- In/InP(100) stack: ML-DFT-r2SCAN interfacial energy 0.37 J m⁻²
- TaRu/BAs(001) stack: ML-DFT-r2SCAN interfacial energy 0.78 J m⁻²
- LaZn₄/O-terminated diamond(110) stack: ML-DFT-r2SCAN interfacial energy -1.31 J m⁻²
- CoAl/ZnTe(001) stack: ML-DFT-r2SCAN interfacial energy 1.36 J m⁻²
- Zr₃Co/AlGaAs₂(110) stack: ML-DFT-r2SCAN interfacial energy -0.37 J m⁻²
- Sr/ZnS(001) stack: ML-DFT-r2SCAN interfacial energy -4.41 J m⁻²
- Re₂P/Ga₂AsSb(001) stack: ML-DFT-r2SCAN interfacial energy 1.37 J m⁻²
- RhIn/Si(111) stack: ML-DFT-r2SCAN interfacial energy -0.11 J m⁻²
- VPd₂/AlGaAs₂(110) stack: ML-DFT-r2SCAN interfacial energy 0.33 J m⁻²
- PdIn/GaP(100) stack: ML-DFT-r2SCAN interfacial energy 0.95 J m⁻²
- ReSi/ZnO(0001) stack: ML-DFT-r2SCAN interfacial energy -0.59 J m⁻²
- YSi/H-terminated diamond(111) stack: ML-DFT-r2SCAN interfacial energy 0.19 J m⁻²
- Pt₃Pb/Si(111) stack, with F segregated at the interface: ML-DFT-r2SCAN interfacial energy -2.79 J m⁻²
- YPd₃/In₂AsP(001) stack: ML-DFT-r2SCAN interfacial energy 0.18 J m⁻²
- Zr₃Cu₄Si₂/InAlP₂(110) stack: ML-DFT-r2SCAN interfacial energy 0.31 J m⁻²
- TaCr₂/Si(110) stack: ML-DFT-r2SCAN interfacial energy 0.74 J m⁻²